Surrogate-model predictions

Within ML-estimated r2SCAN+rVV10, a LiTa$_{3}$O$_{8}$(110)/TbPO$_{4}$(110) stack is found to have a work per unit area to separate the interface into two free surfaces of 0.7 J m⁻².